A fitted model's guesses.

When CdCl$_{6}$ (P$\bar{1}$, no. 2) is calculated with ML-r2SCAN+rVV10, the estimated minimum direct band gap with spin-orbit coupling is 2.66 eV. When Sb$_{2}$S$_{3}$ (P2$_{1}$2$_{1}$2$_{1}$, no. 19) is calculated with ML-HSE06, the estimated minimum direct band gap with spin-orbit coupling is 2.11 eV. When Li$_{12}$Sb$_{4}$Se$_{3}$S$_{9}$ (P2$_{1}$2$_{1}$2$_{1}$, no. 19) is calculated with ML-HSE06, the estimated minimum direct band gap with spin-orbit coupling is 2.66 eV. We ran ML-r2SCAN+rVV10 on Lu$_{4}$PoS$_{5}$ (C2/m, no. 12) and found that its estimated minimum direct band gap with spin-orbit coupling is 0.63 eV. We ran ML-HSE06 on GeSi$_{4}$H$_{2}$Cl (C2/m, no. 12) and found that its estimated minimum direct band gap with spin-orbit coupling is 2.07 eV. When Tl$_{4}$PbS$_{3}$ (I4/mcm, no. 140) is calculated with ML-r2SCAN+rVV10, the estimated minimum direct band gap with spin-orbit coupling is 0.38 eV. When Cs$_{2}$Rb$_{3}$KF$_{6}$ (C2/m, no. 12) is calculated with ML-HSE06, the estimated minimum direct band gap with spin-orbit coupling is 7.52 eV. We ran ML-r2SCAN+rVV10 on K$_{2}$AcSbS$_{4}$ (P2/m, no. 10) and found that its estimated minimum direct band gap with spin-orbit coupling is 1.94 eV. We ran ML-HSE06 on Ge$_{13}$H$_{9}$IN$_{2}$O$_{6}$ (P$\bar{1}$, no. 2) and found that its estimated minimum direct band gap with spin-orbit coupling is 2.67 eV. We ran ML-HSE06 on Si14H15Cl2HgN3 (P-1) and found that its estimated minimum direct band gap with spin-orbit coupling is 2.74 eV. We ran ML-r2SCAN+rVV10 on K$_{2}$Y$_{2}$SiPtCl$_{6}$ (C2, no. 5) and found that its estimated minimum direct band gap with spin-orbit coupling is 1.19 eV. We ran ML-HSE06 on CsSb2Sc3Te6 (C2/m) and found that its estimated minimum direct band gap with spin-orbit coupling is 1.02 eV.